Machine-learning estimates, not calculations

Fm-3m TaC(100) on Cmcm CrB(010) by surrogate r2SCAN+rVV10 → ideal work of separation (W_sep) 3.82 J/m^2
RuO2 (100) [P42/mnm] grown on PbS (100) [Fm-3m] by surrogate r2SCAN+rVV10 (remark: this method failed a lab check: work of separation) → ideal work of separation (W_sep) 0.58 J/m^2
Pm-3m YbIn(100) on Pm-3m ScAl3(110) by surrogate r2SCAN+rVV10 → ideal work of separation (W_sep) 2.15 J/m^2
P6422 TaSi2(10-10) on Fd-3m LaRu2(110) by surrogate r2SCAN+rVV10 → ideal work of separation (W_sep) 4.62 J/m^2
Ir (111) [Fm-3m] grown on CdTe (111)B [F-43m] by surrogate r2SCAN+rVV10 (remark: this method failed a lab check: work of separation) → ideal work of separation (W_sep) 1.84 J/m^2
Ta (110) [Im-3m] grown on K2PtS2 (001) [Immm] by surrogate r2SCAN+rVV10 (remark: this method failed a lab check: work of separation) → ideal work of separation (W_sep) 0.35 J/m^2
Ti5Se4 (110) [I4/m] grown on K2HgO2 (001) [I4/mmm] by surrogate r2SCAN+rVV10 (remark: this method failed a lab check: work of separation) → ideal work of separation (W_sep) 0.29 J/m^2
P-3m1 TiTe2(0001) on Pm-3m YbPd(111) by surrogate r2SCAN+rVV10 → ideal work of separation (W_sep) 1.27 J/m^2